Surrogate-model predictions

bixbyite In<sub>2</sub>O<sub>3</sub> in Ia-3, La<sub>In</sub>-S<sub>O</sub> complex by estimated HSE06 => association energy (positive = bound) for neutral defects -0.12 eV
wurtzite ZnO in P63mc, Si on O's site next to interstitial Co by ML-estimated HSE06 => association energy (positive = bound) for Si<sub>O</sub><sup>0</sup> + Co<sub>i</sub><sup>2+</sup> -> (Si<sub>O</sub>–Co<sub>i</sub>)<sup>2+</sup> 0.91 eV
BN in F-43m, Sn on B's site next to interstitial Mn by estimated HSE06 => association energy (positive = bound) for Sn<sub>B</sub><sup>0</sup> + Mn<sub>i</sub><sup>0</sup> -> (Sn<sub>B</sub>–Mn<sub>i</sub>)<sup>0</sup> 1.87 eV
monoclinic Ga<sub>2</sub>O<sub>3</sub>, Cu<sub>Ga</sub>-K<sub>i</sub> complex by ML-HSE06 => association energy (positive = bound) for Cu<sub>Ga</sub><sup>+</sup> + K<sub>i</sub><sup>+</sup> -> (Cu<sub>Ga</sub>–K<sub>i</sub>)<sup>2+</sup> 0.09 eV